Estimated by a model fitted to DFT

surrogate r2SCAN+rVV10 run on A15 W(110)/cubic NiMnSb(110) finished: separation work = 3.77 J/m^2
surrogate r2SCAN+rVV10 run on hexagonal Cd(0001)/NiAs-type RhTe(10-10) finished: separation work = 1.01 J/m^2
surrogate r2SCAN+rVV10 run on orthorhombic SrZnO2(001)/orthorhombic NiFe2O4(100) [spinel (110)] finished: separation work = 1.93 J/m^2
surrogate r2SCAN+rVV10 run on Fm-3m TiC(100) on Fd-3m LaPt2(100) finished: separation work = 2.31 J/m^2